crystal & symmetry & functional & phonon-limited resistivity at 300 K [μΩ cm] \\
\hline
Ba$_{9}$Ca$_{3}$LuIn$_{3}$N$_{4}$ & C2 & ML-DFT (r2SCAN) & 145 \\